{"formula": "Cccm SrGa2Te4(010) on R3m InSe(0001), fit 2", "xc": "ML-r2SCAN+rVV10 with HSE06 band edges", "band offset VBM(SrGa2Te4) − VBM(InSe) [eV]": 1.29}
{"formula": "PbF2(111)–Zn(0001) interface", "xc": "ML-r2SCAN+rVV10 with HSE06 band edges", "electron barrier height [eV]": 2.03}
{"formula": "K4ZnMnV4O14", "sg": "P-4", "xc": "ML-r²SCAN", "formation energy [eV/atom]": -2.42}
{"formula": "Fm-3m Li3Sb(110) on Pnma LaYO3(100)", "xc": "ML-r2SCAN+rVV10 with HSE06 band edges", "band offset VBM(Li3Sb) − VBM(LaYO3) [eV]": 3.65}
{"formula": "Ag2SiS3(100) slab", "sg": "Cmc21", "case": "from the bulk band edges", "xc": "ML-HSE", "ionisation energy [eV]": 6.25}
{"formula": "stack with a mixed oxide of barium (75%) and carbon (25%) between amorphous SiO2 and amorphous HfO2", "xc": "ML-r²SCAN", "remark": "a learned potential made the glass; this method failed a lab check; the HfO2 is largely crystalline", "Vth change [V]": -1.288}
{"formula": "ZnF2", "sg": "Fm-3m", "xc": "ML-r2SCAN, quasi-harmonic to first order", "average linear CTE at 300 K (r2SCAN) [×10⁻⁶ K⁻¹]": 15.8}
{"formula": "SrZrO3–Sr0.5Pb0.5Sn0.75Ge0.25O3 heterointerface (substrate: KTaO3(001))", "xc": "an ML model of a dielectric-dependent hybrid with spin–orbit coupling", "remark": "this method failed a lab check", "band offset VBM(SrZrO3) − VBM(Sr0.5Pb0.5Sn0.75Ge0.25O3) [eV]": -1.00}
{"formula": "Hg4ZnS5", "sg": "I-4m2", "case": "S on Zn's site, in the growth that favours it most", "xc": "ML-r2SCAN with HSE06 band edges", "remark": "further charges may be stable", "midgap formation energy [eV]": 1.21}
{"formula": "P42/mnm TaO2(100) on Cmcm InPO4(011)", "xc": "ML-r2SCAN+rVV10 with HSE06 band edges", "remark": "this method failed a lab check", "electron barrier height [eV]": 0.93}
{"formula": "CuGaSe2", "sg": "Pna21", "case": "Si substituting for Ga", "xc": "an ML model of the study of a defect (r2SCAN+rVV10, against HSE06's band edges)", "remark": "further charges may be stable", "defect formation energy at mid-gap under the most favorable growth conditions [eV]": 0.62}
{"formula": "crystalline Co3Hf on an amorphous ZrO2 substrate", "xc": "ML-r²SCAN", "remark": "a learned potential made the glass", "unrelaxed work of adhesion [J/m²]": 3.48}
{"formula": "Br in hcp Co at 400 K", "xc": "ML-r²SCAN", "free energy of grain boundary segregation [eV]": -1.16}
{"formula": "Ba2Pt7In12", "sg": "P-6", "xc": "ML-r²SCAN", "plasma frequency [eV]": 3.46}
{"formula": "ScCuGa2", "sg": "Pnma", "xc": "ML-r²SCAN", "shear modulus of elasticity [GPa]": 64}
{"formula": "P-43n Ag3PO4(100) on P213 FeSi(100)", "xc": "ML-r2SCAN+rVV10 with HSE06 band edges", "band offset VBM(Ag3PO4) − VBM(FeSi) [eV]": -0.73}